Estimated by a model fitted to DFT

According to surrogate HSE06, substitutional Li on the Hf site in the first coordination shell of an extra Mn atom between lattice sites in polar orthorhombic HfO2 has a complex binding energy for total charge +2 of 3.9 eV.